Predictions of a model fitted to DFT for real and hypothetical materials:

According to ML-r²SCAN+rVV10 with HSE06 band edges, Al₄CO₄(110) covered by MoO₃(100) has a valence band offset (MoO₃ relative to Al₄CO₄) of -1.64 eV.
At the ML-DFT (r2SCAN) level, a-HfO₂ covered by WCa (remark: a learned potential made the glass) shows an unrelaxed Wad of 2.71 J/m².
At the ML-r²SCAN+rVV10 with HSE06 band edges level, the rock salt-type CaO(110)–Ir(001) interface shows an n-type barrier height of 2.49 eV.
According to ML-DFT (r2SCAN), Cs2LaAu2Ge3 in Cm has a bulk elastic modulus of 28.6 GPa.
At the ML-DFT (r2SCAN) level, niobium dinitride in P-3m1, trigonal shows a predicted E_gap of 0.00 eV.
According to ML-DFT (r2SCAN), a-Al₂O₃ covered by largely disordered Ni₃Ti (remark: a learned potential made the glass) has an unrelaxed Wad of 3.20 J/m².
According to ML-r²SCAN+D3, Se₀.₆₅Al₀.₃₅ glass (remark: a learned potential made the glass) has a predicted band gap Eg excluding band-tail states of 2.35 eV.
At the ML-r²SCAN+rVV10 level, Si₀.₅₁Zn₀.₄₉O₁.₅₁ glass (remark: a learned potential made the glass) shows a Young modulus of 72 GPa.
At the ML-HSE06 with spin–orbit coupling level, an AlAs/InₓAl₁₋ₓP (x = 0.3125) heterostructure on InP(001) (remark: this method failed a lab check) shows a valence band offset (AlAs relative to In₀.₃₁₂₅Al₀.₆₈₇₅P) of 0.17 eV.
At the ML-r²SCAN+rVV10 level, a neutral S vacancy in CuScSnS₃ in P2₁/m, monoclinic (sulfur-rich environment) shows a formation enthalpy of 2.75 eV.
At the ML-r²SCAN with HSE06 band edges level, the AlN(0001)–TaB₂ interface (remark: this method failed a lab check) shows an n-type barrier height of 2.74 eV.
At the ML-r²SCAN with HSE06's shift level, amorphous Ti56Nb31La13 oxide (remark: a learned potential made the glass; this method failed a lab check) shows a predicted optical band gap Eg from the Tauc plot of 4.14 eV.
At the ML-DFT (r2SCAN) level, the (111) facet of tungsten dioxide in Pnma, orthorhombic shows an ionisation energy of 5.21 eV.
At the ML-TASK level, RaAg₂SiO₄ in I222, orthorhombic shows a predicted E_gap of 1.84 eV.
According to ML-r²SCAN with HSE06 band edges, the GaN(0001)–IrSi interface (remark: this method failed a lab check) has an n-type barrier height of 1.00 eV.
According to ML-r²SCAN+rVV10, PtS₂ monolayer on a Cu(110) electrode has a work per unit area to rigidly separate the interface of 1.43 J/m².
At the ML-r²SCAN+rVV10 level, the YOBr bilayer (remark: this method failed a lab check) shows a work of separation of 0.242 J/m².
According to ML-r²SCAN, quasi-harmonic to first order, CaHf₃Pt₂O₇ in R32, rhombohedral has an average linear CTE at room temperature (r2SCAN) of 4.6 10⁻⁶/K.
According to ML-r²SCAN+D4, potassium hexafluoroplatinate(IV) in R-3, rhombohedral has a shear modulus μ of 13.4 GPa.
According to ML-DFT (r2SCAN), amorphous S oxynitride with 5% N (remark: a learned potential made the glass) has a predicted Eg including tail states of 3.67 eV.
At the ML-r²SCAN with hybrid band edges level, a-Zr₀.₈Nd₀.₂O₁.₉ in contact with GaN (remark: a learned potential made the glass; this method failed a lab check; 4f levels left out) shows a conduction band offset (Zr₀.₈Nd₀.₂O₁.₉ relative to GaN) of 1.41 eV.
According to ML-r²SCAN+rVV10, the (021) facet of ZrSn₂ in Cmcm, orthorhombic has a surface energy σ of 1.11 J/m².
According to ML-DFT (r2SCAN), the (111) surface of Rb3Y3Se4S2 in Cmcm has a surface energy σ of 0.43 J/m².
According to ML-r²SCAN+U on a learned potential's paths, O vacancy hopping in iron dioxide in Pnma, orthorhombic (ion charge: -2, path: the easiest) has a diffusion barrier of 0.81 eV.